To the reader: each result here is what a machine-learned model estimates the named functional would give, not a calculation or measurement. Some random noise has been added.

With the surrogate r²SCAN functional, the segregation energy per dopant atom for the Hf_i defect at the plane of contact between copper dialuminide (relaxed from COD 9012196) and silicon(001) (remark: an idealized interface) works out to -3.1 eV.
For a system consisting of an interstitial O atom where platinum monogermanide (MnP type) meets silicon(001) (remark: an idealized interface), the surrogate r²SCAN bulk-to-interface segregation energy is about 0.0 eV.
In surrogate r²SCAN, the dopant segregation energy associated with interstitial Pt located at the SiGe(110)/Pt3Si boundary (remark: an idealized interface) is -2.4 eV.
Surrogate r²SCAN puts the interface segregation energy (referenced to the dopant inside the semiconductor, negative if the best interface site attracts it) for an extra W atom between lattice sites at the Mo3Ge/silicon(111) interface (remark: an idealized interface) at about -2.9 eV.
The surrogate r²SCAN segregation energy (negative when the best interface site is more stable than a site inside the semiconductor) for the Li interstitial at an interface site in the Lu5Si3/silicon(001) stack (remark: an idealized interface) is -0.9 eV.
For In on the Si sublattice at the interface of Ta0.6Si0.4O2.3 on silicon(001) (remark: an idealized interface; a learned potential made the glass), we find the surrogate r²SCAN interfacial segregation energy to be -0.4 eV.
With the surrogate r²SCAN functional, the segregation energy (minimum dopant energy over interface sites minus its energy within the semiconductor) for an extra N atom between lattice sites at an interface site in the ScGa3/silicon(110) stack (remark: an idealized interface) works out to -2.1 eV.
According to surrogate r²SCAN, the bulk-to-interface transfer energy (dopant energy at the best interface site minus that in the semiconductor) for the rhenium/silicon(001) heterointerface hosting the Se_Si substitutional defect (remark: an idealized interface) equals -2.1 eV.
Turning to one F atom in an interstitial position in the interfacial region of Ti2Pd3/SiGe(001) (remark: an idealized interface), the surrogate r²SCAN minimum segregation energy (interface minus semiconductor interior, at the most favourable site) amounts to -0.9 eV.
For reference, the surrogate r²SCAN interface segregation energy for an interface between Sc3Si5 and germanium(001) containing Si on a host lattice site (remark: an idealized interface) is -0.09 eV.
Checked the surrogate r²SCAN segregation energy per dopant atom for Fe at an interstitial site at the plane of contact between YIr2 and germanium(110) (remark: an idealized interface) and got -1.84 eV.
Surrogate r²SCAN interfacial segregation energy for the Hf interstitial at the boundary between silicon(001) and a film of calcium oxide (remark: an idealized interface; a learned potential made the glass): -4.5 eV.
The surrogate r²SCAN result for the interfacial segregation energy of an extra Ta atom between lattice sites at the interface of gallium (α-gallium) on SiGe(110) (remark: an idealized interface) is -2.93 eV.
For a single F interstitial at the interface between Pt3In and silicon(110) (remark: an idealized interface), we find the surrogate r²SCAN segregation energy (negative when the best interface site is more stable than a site inside the semiconductor) to be about -1.04 eV.
Within the surrogate r²SCAN approximation, the solute segregation energy (energy with the dopant at its preferred interface site less that with it in the semiconductor) for the Zr3Si2/germanium(110) heterointerface hosting an interstitial Cl atom (remark: an idealized interface) takes the value about -2.96 eV.
